Surrogate-model predictions

Crystal, Space group, Case, Method, Result
cubic yttrium oxide, Ia-3, substitutional La on the Y site adjacent to H at an interstitial site, estimated hybrid DFT (HSE06), binding energy (positive if they attract) (Fermi level at mid-gap) 0.02 eV
θ-alumina, -, substitutional Re on the Al site adjacent to Cl at an interstitial site, estimated hybrid DFT (HSE06), binding energy (positive if they attract) (Re_Al(-1) + Cl_i(-1) → Re_Al–Cl_i(-2)) 0.3 eV
monoclinic hafnium oxide, P21/c, substitutional P on the O site adjacent to substitutional Sr on the Hf site, estimated hybrid DFT (HSE06), binding energy (positive if they attract) (P_O(+5) + Sr_Hf(-2) → P_O–Sr_Hf(+3)) 3.34 eV
diamond-cubic Ge, Fd-3m, interstitial Cr next to interstitial Cu, ML-hybrid DFT (HSE06), binding energy (positive if they attract) (Fermi level at the conduction band's bottom) 0.49 eV
β-Si3N4, P63/m, C on Si's site next to Na on Si's site, ML-predicted hybrid DFT (HSE06), binding energy (positive if they attract) (C_Si(0) + Na_Si(-2) → C_Si–Na_Si(-2)) 1.43 eV
monoclinic zirconia, P21/c, substitutional C on the Zr site adjacent to substitutional W on the Zr site, surrogate hybrid DFT (HSE06), binding energy (positive if they attract) (C_Zr(+1) + W_Zr(+2) → C_Zr–W_Zr(+3)) 0.56 eV
diamond cubic silicon, Fd-3m, Cu at an interstitial site adjacent to Na at an interstitial site, estimated hybrid DFT (HSE06), binding energy (positive if they attract) (Cu_i(+1) + Na_i(+1) → Cu_i–Na_i(+2)) -0.23 eV
wurtzite zinc oxide, -, substitutional Mn on the Zn site adjacent to C at an interstitial site, estimated hybrid DFT (HSE06), binding energy (positive if they attract) (between neutral defects) 0.67 eV
boron nitride (BN), F-43m, substitutional Y on the B site adjacent to a B-site vacancy, ML-predicted hybrid DFT (HSE06), binding energy (positive if they attract) (Y_B(+1) + v_B(0) → Y_B–v_B(+1)) 2.96 eV
molybdenite (molybdenum disulfide), P63/mmc, substitutional Al on the Mo site adjacent to substitutional Nb on the Mo site, ML-predicted hybrid DFT (HSE06), binding energy (positive if they attract) (Fermi level at the conduction band's bottom) -1.3 eV
4H-silicon carbide, -, substitutional Lu on the Si site adjacent to substitutional vanadium on the Si site, ML-predicted hybrid DFT (HSE06), binding energy (positive if they attract) (Lu_Si(-1) + vanadium_Si(0) → Lu_Si–vanadium_Si(-1)) 0.32 eV
rhombohedral lanthanum aluminate, -, substitutional Sn on the Al site adjacent to Co at an interstitial site, ML-estimated hybrid DFT (HSE06), binding energy (positive if they attract) (Sn_Al(0) + Co_i(-1) → Sn_Al–Co_i(-1)) 0.5 eV
C, Fd-3m, La on C's site next to Ti on C's site, surrogate hybrid DFT (HSE06), binding energy (positive if they attract) (La_C(0) + Ti_C(0) → La_C–Ti_C(0)) 2.67 eV
β-gallium oxide, -, substitutional Mo on the Ga site adjacent to Cu at an interstitial site, ML-estimated hybrid DFT (HSE06), binding energy (positive if they attract) (Mo_Ga(0) + Cu_i(+1) → Mo_Ga–Cu_i(+1)) 0.29 eV
zinc-blende ZnS, F-43m, P on S's site next to Si on Zn's site, surrogate hybrid DFT (HSE06), binding energy (positive if they attract) (Fermi level at the valence band's top) 0.29 eV
zinc-blende GaP, F-43m, N on P's site next to Y on Ga's site, ML-predicted hybrid DFT (HSE06), binding energy (positive if they attract) (between neutral defects) 0.61 eV
quartz (silica), P3221, substitutional Al on the Si site adjacent to substitutional Ca on the Si site, ML-estimated hybrid DFT (HSE06), binding energy (positive if they attract) (Al_Si(-1) + Ca_Si(-1) → Al_Si–Ca_Si(-2)) -0.24 eV
HfSiO4, I41/amd, Ag on Hf's site next to interstitial H, estimated hybrid DFT (HSE06), binding energy (positive if they attract) (Fermi level at the conduction band's bottom) -0.76 eV
wurtzite aluminum nitride, -, substitutional Be on the Al site adjacent to substitutional La on the Al site, ML-predicted hybrid DFT (HSE06), binding energy (positive if they attract) (Be_Al(0) + La_Al(+1) → Be_Al–La_Al(+1)) 0.89 eV
HZO (HfZrO4), Pc, "substitutional Mg on the Hf site adjacent to substitutional Mn on the Zr site, ordered arrangement of the alloy atoms", ML-estimated hybrid DFT (HSE06), binding energy (positive if they attract) (Mg_Hf(-2) + Mn_Zr(-3) → Mg_Hf–Mn_Zr(-5)) -0.74 eV
cubic gallium arsenide, -, substitutional Si on the As site adjacent to Cu at an interstitial site, estimated hybrid DFT (HSE06), binding energy (positive if they attract) (Si_As(-1) + Cu_i(+1) → Si_As–Cu_i(0)) 0.55 eV
anatase titanium dioxide, -, O-site vacancy adjacent to C at an interstitial site, ML-estimated hybrid DFT (HSE06), binding energy (positive if they attract) (v_O(+2) + C_i(+2) → v_O–C_i(+4)) 0.33 eV
IGZO (InGaZnO4), P2/m, "substitutional Si on the In site adjacent to substitutional Y on the In site, ordered arrangement of the alloy atoms", ML-estimated hybrid DFT (HSE06), binding energy (positive if they attract) (Fermi level at the conduction band's bottom) 0.2 eV
hexagonal gallium nitride, -, substitutional Y on the Ga site adjacent to a Ga-site vacancy, surrogate hybrid DFT (HSE06), binding energy (positive if they attract) (Y_Ga(0) + v_Ga(-1) → Y_Ga–v_Ga(-1)) 0.53 eV